Machine-learning estimates, not calculations

4H-SiC, 1NN complex of the W-on-Si substitution with Cl on the C sublattice
functional: ML-predicted HSE06
remark: shallow levels aren't counted
(+4/+3) level measured from the valence band maximum: 0.04 eV

monoclinic HfO2 (P21/c), interstitial Cu next to interstitial Li
functional: estimated HSE06
remark: shallow levels aren't counted
E(0/-2) − E_VBM: 5.6 eV

α-Al2O3 (R-3c), B_Al-C_O pair
functional: ML-estimated HSE06
remark: shallow levels aren't counted
ε(+2/0) − E_V: 3.47 eV

wurtzite AlN, Na on Al's site next to Zn on Al's site
functional: ML-predicted HSE06
fixed-charge binding energy for Na_Al(-1) + Zn_Al(-1) → Na_Al–Zn_Al(-2): -0.13 eV

Si-I, complex of the Mn_i defect and a single N interstitial at nearest-neighbour separation
functional: surrogate HSE06
binding energy (positive if they attract) (Mn_i(+1) + N_i(-1) → Mn_i–N_i(0)): 2.37 eV

monoclinic ZrO2, nearest-neighbor pair of an extra, interstitial fluorine atom and substitutional beryllium on the zirconium sublattice
functional: ML-HSE06
binding energy of the -3 complex: 0.07 eV

β-Ga2O3 (C2/m), vanadium interstitial migration, charge state +4
functional: surrogate DFT (r2SCAN)
migration barrier: 0.95 eV